Surrogate-model predictions

At the ML-hybrid DFT (HSE06) level, In migration by the interstitial mechanism in HfO2 [Pca21] (polar orthorhombic, charge +1) shows a migration barrier of 1.78 eV.